1. amorphous Sb18Ge11S71: an ML model of a learned potential density 3.14 g/cm³